Cu3Au(111) on BaSO4(001) (baryte structure); ML-r2SCAN+rVV10 (remark: this method failed a lab check); work of interfacial separation per unit area: 0.45 J/m²
beryllium gold oxide BeAu₂O₄ in No. 129, oxygen vacancy; ML-r2SCAN with HSE06 band edges (remark: further charges may be stable); acceptor level (0/1-) above E_v: 2.09 eV
junction between β-Al₀.₅In₀.₂₅Ga₁.₂₅O₃ and β-Al₁.₅In₀.₅O₃ on a (010) β-Al₁.₅In₀.₂₅Ga₀.₂₅O₃ substrate; an ML model of a dielectric-dependent hybrid + SOC (remark: this method failed a lab check); valence band lineup (β-Al₀.₅In₀.₂₅Ga₁.₂₅O₃ measured from β-Al₁.₅In₀.₅O₃): 0.36 eV
cesium copper nitride Cs₅Cu₃N₄ in No. 2; ML-r2SCAN+U; predicted energy band gap: 0.45 eV
amorphous Nb57Zr36Zn7 oxide; ML-r2SCAN+rVV10 (remark: a learned potential made the glass); formation energy: -3.07 eV per atom
DyCd2 in P6/mmm, (10-11) surface; ML-r2SCAN; vacuum work function: 3.60 eV
amorphous B69Te24Ge7 oxide; ML-r2SCAN with HSE06's shift (remark: a learned potential made the glass; this method failed a lab check); predicted Tauc gap energy E_T: 4.29 eV
amorphous Ga0.6Ti0.4O1.46N0.16 on monolayer WSe2; ML-r2SCAN with hybrid band edges (remark: a learned potential made the glass; this method failed a lab check); conduction band discontinuity (Ga₀.₆Ti₀.₄O₁.₄₆N₀.₁₆ relative to WSe₂): 0.23 eV
amorphous Ga₀.₄₇S₀.₂₉Se₀.₁₈Sc₀.₀₆; ML-r2SCAN+D3 (remark: a learned potential made the glass); formation energy: -0.74 eV per atom
silicon(001)/tantalum monoboride interface, with Ir segregation; ML-r2SCAN with HSE06 band edges (remark: this method failed a lab check); n-type Schottky barrier height: 0.59 eV
vanadium ruthenium copper arsenide V₃Ru₅CuAs in No. 166; ML-r2SCAN; B_0: 258 GPa
Ca₅Mg₅Si₂Rh₅ in No. 12; ML-r2SCAN; ħω_p: 3.01 eV
1L zirconium diselenide contacted by rhodium(111); ML-r2SCAN+rVV10; W_ad (unrelaxed): 1.57 J/m²
amorphous Se₀.₆₄As₀.₃₆; ML-r2SCAN+D3 (remark: a learned potential made the glass); predicted electronic band gap ignoring tail states: 1.68 eV
Ni-Cu-Al compound Ni₂CuAl in No. 225; ML-r2SCAN; ħω_p: 6.30 eV
junction between magnesium telluride and Cd₀.₅₆₂₅Mg₀.₄₃₇₅Te on a (001) CdTe substrate; ML-HSE06 + SOC (remark: this method failed a lab check); valence band lineup (MgTe measured from Cd₀.₅₆₂₅Mg₀.₄₃₇₅Te): -0.38 eV
Ca4HgO5 in C2/m; ML-r2SCAN; hole effective mass m_p*: 1.89 m_e
Sc-Rh-Al compound ScRhAl₅ in No. 123, (111) slab; ML-r2SCAN; vacuum work function: 4.27 eV
BaSrCaCrO₅ in No. 140; ML-r2SCAN+U; shear modulus: 60 GPa
barium manganese fluoride BaMn₂F₆ in No. 12; ML-HSE06; predicted energy band gap: 4.59 eV
amorphous S₀.₆₁Si₀.₂₄Te₀.₀₈Sb₀.₀₇; ML-r2SCAN+rVV10 (remark: a learned potential made the glass); formation energy: -0.47 eV per atom
Mg on InAs(110); ML-r2SCAN; interface energy: -0.50 J/m²
Ca4MgO5 in Immm, (011) surface, from the bulk band edges; ML-HSE06; VBM depth below vacuum: 4.96 eV
β-silicon nitride-structured silicon nitride (0001)/CuPd(110) interface; ML-r2SCAN+rVV10 (remark: this method failed a lab check); work of interfacial separation per unit area: 2.05 J/m²